monoclinic HfO$_{6}$Se$_{2}$ (space group P2$_{1}$/c)
functional: ML-r2SCAN
low-frequency dielectric constant: 12

monoclinic Ba$_{2}$H$_{6}$MnO$_{6}$ (space group P2$_{1}$/c)
functional: ML-r2SCAN+U+rVV10 and HSE06
low-frequency dielectric constant: 14

CaBi2O4 (space group R-3m)
functional: ML-r2SCAN and r2SCAN+rVV10
low-frequency dielectric constant: 12

Sr3(AsO4)2 (space group P21/c)
functional: ML-r2SCAN
low-frequency dielectric constant: 11

orthorhombic AsCa$_{3}$Sb (space group Cmce)
functional: ML-PBEsol+U
low-frequency dielectric constant: 19

trigonal Ca$_{3}$MgO$_{18}$Si$_{7}$ (space group P312)
functional: ML-r2SCAN+rVV10
low-frequency dielectric constant: 8

rhombohedral Ba$_{3}$Mn$_{3}$RaSe$_{16}$Tl$_{8}$Zr (space group R3m)
functional: ML-r2SCAN+rVV10, with PBEsol+U's ε∞
low-frequency dielectric constant: 23

triclinic C$_{5}$H$_{7}$N$_{3}$O$_{3}$ (space group P1)
functional: ML-r2SCAN
low-frequency dielectric constant: 4.0

tetragonal Li$_{6}$NiO$_{4}$ (space group P4$_{2}$/nmc)
functional: ML-r2SCAN+U and HSE06
low-frequency dielectric constant: 8

monoclinic ClNaO$_{3}$Te (space group C2/m)
functional: ML-r2SCANh
low-frequency dielectric constant: 7

monoclinic N$_{2}$O$_{11}$Sn$_{2}$Ti$_{6}$ (space group Cm)
functional: ML-r2SCANh
low-frequency dielectric constant: 47

orthorhombic Ag$_{2}$Ga$_{2}$S$_{6}$Sn (space group Fdd2)
functional: ML-r2SCAN
low-frequency dielectric constant: 9

trigonal Cd$_{2}$P$_{2}$Sr (space group P-3m1)
functional: ML-r2SCAN
low-frequency dielectric constant: 18

Cs4K3TaHg4Te8S2 (space group P-1)
functional: ML-r2SCAN and r2SCAN+rVV10
low-frequency dielectric constant: 10

orthorhombic Ca$_{2}$O$_{4}$Zr (space group Pnma)
functional: ML-r2SCAN
low-frequency dielectric constant: 11

monoclinic Ca$_{9}$CdO$_{12}$Zn$_{2}$ (space group P2$_{1}$)
functional: ML-B3LYP
low-frequency dielectric constant: 16

monoclinic CaO$_{22}$Sb$_{7}$ScSi (space group C2/m)
functional: ML-r2SCAN0
low-frequency dielectric constant: 12

trigonal CdCsSe$_{3}$Tb (space group P-3)
functional: ML-r2SCAN and r2SCAN+rVV10
low-frequency dielectric constant: 11

Cs2RbBi2Te9As3 (space group C2/c)
functional: ML-r2SCAN and r2SCAN+rVV10
low-frequency dielectric constant: 22

Ca2Zn2P2O (space group I4/mmm)
functional: ML-r2SCAN and r2SCAN+rVV10
low-frequency dielectric constant: 21

monoclinic GeKLaO$_{4}$ (space group P2$_{1}$)
functional: ML-r2SCAN and r2SCAN+rVV10
low-frequency dielectric constant: 11

tetragonal CaS$_{4}$SnSr (space group P-42$_{1}$m)
functional: ML-r2SCAN+U+rVV10 and HSE06
low-frequency dielectric constant: 12

Ti4GeAs2Pt2O19 (space group Cmm2)
functional: ML-r2SCAN+D4
low-frequency dielectric constant: 27

monoclinic AgMnO$_{6}$Si$_{2}$ (space group C2/c)
functional: ML-r2SCAN+U and HSE06
low-frequency dielectric constant: 9